Task: estimate the ML model of an optimally tuned hybrid with spin-orbit coupling result for CsSeO₂F (P2₁/m, no. 11).
Answer: estimated band gap 6.97 eV

Q: What does ML-HSE06 with spin–orbit coupling give for InAs0.625P0.375/In0.0625Ga0.9375P0.6875Sb0.3125 on GaAs(110) (remark: this method failed a lab check)?
A: The hole barrier from the first layer into the second layer is 0.04 eV.

Q: What does ML-r2SCAN+rVV10 with HSE06 band edges give for SiC₂N₄(100) contacted by ZrB₂(101̄1), lattice match 3 (remark: this method failed a lab check)?
A: The Schottky barrier Φ_n is 2.95 eV.

Task: estimate the ML-r²SCAN result for the (110) surface of ScPt2In (Fm-3m).
Answer: E_vac − E_F 4.19 eV